Approximate values from a learned model for possibly hypothetical materials

compound; symmetry; system; functional; result
HfAc2N2S2; I4/mmm, tetragonal; -; ML-r2SCAN; electron effective mass along the c axis 2.33 m_e
RhBiSn3S9O; P2_1/c, monoclinic; at 300 K; ML-r2SCAN; isochoric heat capacity per unit volume 1.68 MJ/(m³ K)
Au2LaSr; P4/mmm, tetragonal; -; ML-r2SCAN; minimum plasma energy ħω_p 4.51 eV
WCoTe4; P6_3/mmc, hexagonal; -; ML-r2SCAN+rVV10; magnetic moment per atom 0.001 Bohr magnetons per atom
NaBr(110)/rhombohedral InSe(0001) junction, lattice match 2; -; -; ML-r2SCAN+rVV10; interfacial dipole shift 0.01 eV
Mn2NiMg; P4mm; -; ML-r2SCAN; ratio of absorption cross-section to particle volume for a small sphere suspended in water at wavelengths of 700 to 1350 nm 5.79 μm²/μm³
Nb2BaO6; P2_1/c, monoclinic; -; ML-r2SCAN; frequency of the highest polar LO mode 873 cm⁻¹
GaCd2Mg8NaTe10S2; P2_1/c, monoclinic; -; ML-r2SCAN+rVV10; Pugh ratio (K/G) 2.71
Cu2Y; P6/mmm, hexagonal; -; ML-r2SCAN; d ln μ/d ln V of the magnetic moment μ 0.38
Fe20Ge2W10C3; P3m1, trigonal; -; ML-r2SCAN; maximum integrated spin magnetization within an atomic sphere 2.72 μ_B
TlKSiTe2S; C2/m, monoclinic; -; ML-r2SCAN+rVV10 shifted to the HSE06 gap; E_onset (direct absorption, α = 10/μm) 2.78 eV
ZnAgAsSO2; Pbcm; -; ML-r2SCAN; estimated smallest direct gap 2.54 eV